ML estimates for materials that may not exist (not calculations).

- TiSn6Mo3O14 (Pmna): ML-r²SCAN, quasi-harmonic to first order r²SCAN orientation-averaged coefficient of linear thermal expansion at room temperature 6.9 ppm/°C
- Mn6Rh18Ge11 (Immm): ML-r²SCAN, quasi-harmonic to first order r²SCAN orientation-averaged coefficient of linear thermal expansion at room temperature 10.6 ppm/°C
- cadmium aluminum oxide (CdAl$_2$O$_4$) (Pnma): ML-r²SCAN, quasi-harmonic to first order r²SCAN orientation-averaged coefficient of linear thermal expansion at room temperature 7.8 ppm/°C
- BIT (Bi$_4$Ti$_3$O$_{12}$) (I$\bar{4}$3d): ML-r2SCAN meta-GGA average linear thermal expansion coefficient at room temperature 6.7 ppm/°C
- Cu4N (Pm-3m): ML-r2SCAN meta-GGA average linear thermal expansion coefficient at room temperature 10.7 ppm/°C
- BiAl11S17 (P63/mmc): ML-r²SCAN, quasi-harmonic to first order r²SCAN orientation-averaged coefficient of linear thermal expansion at room temperature 8.8 ppm/°C
- PbNb$_7$O$_9$ (P4/mmm): ML-r2SCAN meta-GGA average linear thermal expansion coefficient at room temperature 6.7 ppm/°C
- CeSnSbN (P$\bar{1}$): ML-r²SCAN+rVV10 average linear thermal expansion coefficient at room temperature 13.0 ppm/°C